Estimates for ideal, clean interfaces

{"formula": "P-3m1 La2O3(01-11) on R-3m NiCl2(0001)", "xc": "estimated r2SCAN+rVV10", "work of separation [J/m²]": 0.38}
{"formula": "B2 PrCd (100) on a cubic CaSe (100) substrate", "xc": "estimated r2SCAN+rVV10", "remark": "this method failed a lab check: work of separation", "work of separation [J/m²]": 0.75}
{"formula": "face-centered cubic Pd (110) on an orthorhombic Nb5B6 (010) substrate", "xc": "estimated r2SCAN+rVV10", "work of separation [J/m²]": 4.98}
{"formula": "Fd-3m YNi2(111) on Fm-3m ZrO2(110)", "xc": "estimated r2SCAN+rVV10", "remark": "this method failed a lab check: work of separation", "work of separation [J/m²]": 2.35}
{"formula": "β-Co (111) on an orthorhombic Ru2Si (001) substrate", "xc": "estimated r2SCAN+rVV10", "work of separation [J/m²]": 3.97}
{"formula": "C2/m TiO(001) on Cmcm CaAg(010)", "xc": "estimated r2SCAN+rVV10", "work of separation [J/m²]": 1.72}
{"formula": "interface between CuPd (110) and Nb2C (01−12)", "xc": "estimated r2SCAN+rVV10", "remark": "this method has passed no lab check, and failed one on pairs that react", "work of separation [J/m²]": 3.82}
{"formula": "tetragonal TaP (001) on a D88 Ti5Si3 (10-10) substrate", "xc": "estimated r2SCAN+rVV10", "work of separation [J/m²]": 4.6}
{"formula": "Pm-3m BaMoO3(100) on Pnma LaYO3(100)", "xc": "estimated r2SCAN+rVV10", "remark": "this method failed a lab check: work of separation", "work of separation [J/m²]": 1.51}
{"formula": "P63/mmc MoTe2(0001) on Fm-3m ZrO2(111)", "xc": "estimated r2SCAN+rVV10", "work of separation [J/m²]": 0.47}
{"formula": "I4/mcm KN3(112) on P63mc BeO(10-10)", "xc": "estimated r2SCAN+rVV10", "work of separation [J/m²]": 0.67}
{"formula": "interface between Pt3Sn (111) and MgCO3 (10−14)", "xc": "estimated r2SCAN+rVV10", "remark": "this method failed a lab check: a work of adhesion's change between two substrates", "work of separation [J/m²]": 0.5}
{"formula": "rhombohedral RbLaSe2 (0001) on a rhombohedral InSe (0001) substrate", "xc": "estimated r2SCAN+rVV10", "work of separation [J/m²]": 0.15}
{"formula": "face-centered cubic Pt (111) on a cubic YP (100) substrate", "xc": "estimated r2SCAN+rVV10", "work of separation [J/m²]": 2.8}
{"formula": "monoclinic NbTe2 (20-1) on a rhombohedral MoS2 (0001) substrate", "xc": "estimated r2SCAN+rVV10", "remark": "this method failed a lab check: work of separation", "work of separation [J/m²]": 0.28}
{"formula": "orthorhombic Nb2C (100) on a trigonal SiO2 (10-10) substrate", "xc": "estimated r2SCAN+rVV10", "remark": "this method failed a lab check: work of separation", "work of separation [J/m²]": 3.18}